These calculated values have been blurred a little, so none is exact.

Next is In0.4375Al0.0625Ga0.5As0.5P0.5/In0.1875Al0.8125As0.25P0.625Sb0.125 on GaAs(110), where approximate HSE06 + spin-orbit coupling puts the CBM of In₀.₁₈₇₅Al₀.₈₁₂₅As₀.₂₅P₀.₆₂₅Sb₀.₁₂₅ relative to In₀.₄₃₇₅Al₀.₀₆₂₅Ga₀.₅As₀.₅P₀.₅ at about -0.1 eV.
If you need the VBM of Al₀.₁₈₇₅Ga₀.₈₁₂₅As₀.₆₈₇₅Sb₀.₃₁₂₅ relative to In₀.₄₃₇₅Ga₀.₅₆₂₅As₀.₅Sb₀.₅ for Al0.1875Ga0.8125As0.6875Sb0.3125/In0.4375Ga0.5625As0.5Sb0.5 on InP(001), approximate HSE06 + spin-orbit coupling gives -0.2 eV.
Next is substitutional Se on the As site at the Al₀.₅Ga₀.₅As/GaAs(001) interface (1.56×10¹⁴ per cm²), where approximate HSE06 puts the partition energy E_part (in Al₀.₅Ga₀.₅As − in GaAs) at about -0.21 eV.
For B in a void of the film (site 1, with 2 Pt as neighbours) at a contact of amorphous Pt0.50Si0.50 on Si, sample 3, the electron SBH shift at the approximate HSE06 + spin-orbit coupling level of theory is about 0.02 eV.
Our approximate r2SCAN estimate of the segregation energy from bulk Ge for interstitial copper at the interface of germanium grown on (001)-oriented silicon (1.69×10¹⁴ per cm²) (remark: another sort of site lies lower) is -0.53 eV.
Entry for the vacancy-Ta pair (V(Sn)–Ta(Sn)) in rutile tin dioxide (P4₂/mnm) (remark: Ta_Sn–v_Sn can rearrange into a lower defect): approximate HSE06 (2−/3−) level relative to the valence band maximum = 2.75 eV.
For reference, the approximate r2SCAN+rVV10 with HSE06 band edges Φ_Bp for a Rh(111)/SiO₂(101) [P4₁2₁2] stack (remark: this method failed a lab check: a barrier's change between two metals on one substrate) is 4.40 eV.
Density functional theory with approximate r2SCAN+rVV10 puts the energy per unit area to separate the interface into unrelaxed slabs for Ta(110)/PdS₂ monolayer (remark: the sheet didn't stay whole) at 5.97 J m⁻².
For a system consisting of the Ti-Mg pair (Ti(Si)–Mg(Si)) in 4H-silicon carbide (P6₃mc), the approximate HSE06 association energy for neutral defects (energy cost of separating the pair) is 0.16 eV.
What does approximate HSE06 give for the segregation energy from bulk Ge of Sn substituting for Ge at the interface between GaAs and the Ge(001) substrate (1.55×10¹⁴ per cm²)? -0.12 eV.
For the partition energy E_part (in Al₀.₂₅Ga₀.₇₅As − in GaAs) for substitutional Zn on the Al or Ga site at the Al₀.₂₅Ga₀.₇₅As/GaAs(001) heterointerface (1.56×10¹⁴ per cm²), the approximate HSE06 value is 0.12 eV.
Property: CBM of Zn₂V₂O₇ relative to Sr₂Ge; system: Sr₂Ge(001) covered by Zn₂V₂O₇(021); approximate r2SCAN+rVV10 with HSE06 band edges value: -0.7 eV.
Result for monolayer PdSe₂ stacked on monolayer WSeS (remark: this method failed a lab check: barrier for holes), approximate r2SCAN+rVV10 with HSE06 band edges level, VBM of WSeS relative to PdSe₂: -0.37 eV.
